{"compound": "Ni3Sc electrode on a-Al2O3", "method": "ML-r²SCAN", "remark": "a learned potential made the glass; this method failed a lab check", "Φ_m,eff [eV]": 3.97}
{"compound": "a-SiO2/(P,B)O_x/a-HfO2 (P:B = 75:25 in the interlayer)", "method": "ML-r²SCAN", "remark": "a learned potential made the glass; this method failed a lab check; the HfO2 is largely crystalline", "shift in threshold voltage [V]": -0.428}